A fitted model's guesses (not calculations).

ML-r2SCAN+rVV10 with HSE06 band edges gives P-3m1 SnS2(0001) covered by R-3m Sb(01-15) (remark: this method failed a lab check) an n-type barrier height of 0.20 eV.